# Output of a DFT surrogate for possibly hypothetical materials (not simulated directly)

When Li on Hg's site in Hg4NiTe5 [P63] is calculated with ML-r2SCAN+rVV10 with HSE06 band edges (remark: further charges may be stable), the transition level above valence band (0/-1) is 0.03 eV. We ran ML-r2SCAN with HSE06 band edges on N on the O site (N_O) in Ba₂Hf₂TeWO₁₂ [C2, no. 5] (remark: further charges may be stable) and found that its transition level above valence band (0/-1) is 2.15 eV. When Ni on the Ga site (Ni_Ga) in Ga₂SiS [I4̄2d, no. 122] is calculated with ML-HSE06 (remark: further charges may be stable), the transition level above valence band (0/-1) is 0.76 eV. When the As vacancy (V_As) in ZnSiAsP [Cc, no. 9] is calculated with ML-DD-RSH-CAM (remark: further charges may be stable), the transition level above valence band (0/-1) is 0.96 eV. When Br on the S site (Br_S) in CuAlS₂ [I4̄2d, no. 122] is calculated with ML-HSE06 (remark: further charges may be stable), the transition level above valence band (0/-1) is 2.67 eV. When Sc on the Zr site (Sc_Zr) in ZrO₂ [P2₁/c, no. 14] is calculated with ML-PBE0 (remark: further charges may be stable), the transition level above valence band (0/-1) is 0.99 eV. When Al on the Ti site (Al_Ti) in Ag₂Ti₄O₉ [C2/m, no. 12] is calculated with ML-r2SCAN with HSE06 band edges (remark: further charges may be stable), the transition level above valence band (0/-1) is 0.77 eV. When the Au vacancy (V_Au) in YAuOSe [P4/nmm, no. 129] is calculated with ML-r2SCAN with HSE06 band edges (remark: further charges may be stable), the transition level above valence band (0/-1) is 0.00 eV. When Ni on the Ca site (Ni_Ca) in CaAgSb [Pnma, no. 62] is calculated with ML-HSE06 (remark: further charges may be stable), the transition level above valence band (0/-1) is 0.05 eV. When P on the Cr site (P_Cr) in MgCrO₄ [Cmcm, no. 63] is calculated with ML-r2SCAN with HSE06 band edges (remark: further charges may be stable), the transition level above valence band (0/-1) is 1.85 eV. We ran ML-DD-RSH-CAM on Li on the Ca site (Li_Ca) in CaZn₂As₂ [P3̄m1, no. 164] (remark: further charges may be stable) and found that its transition level above valence band (0/-1) is 0.01 eV. We ran ML-r2SCAN+rVV10 with HSE06 band edges on Ni on the Ge site (Ni_Ge) in Ag₂HgGeTe₂S₂ [C2, no. 5] (remark: further charges may be stable) and found that its transition level above valence band (0/-1) is 0.39 eV. We ran ML-DD-RSH-CAM on Ta on the W site (Ta_W) in Ag₂W₂O₇ [P1̄, no. 2] (remark: further charges may be stable) and found that its transition level above valence band (0/-1) is 1.19 eV. When vanadium on the W site in WSeS [P3̄m1, no. 164] is calculated with ML-r2SCAN+rVV10 with HSE06 band edges (remark: further charges may be stable), the transition level above valence band (0/-1) is 0.13 eV. We ran ML-HSE06 on a K antisite on the S site (K_S) in KLiCdS₂ [P3m1, no. 156] (remark: further charges may be stable) and found that its transition level above valence band (0/-1) is 2.48 eV. When a Li antisite on the Zn site (Li_Zn) in LiZnPO₄ [P2₁/c, no. 14] is calculated with ML-HSE06 (remark: further charges may be stable), the transition level above valence band (0/-1) is 0.87 eV.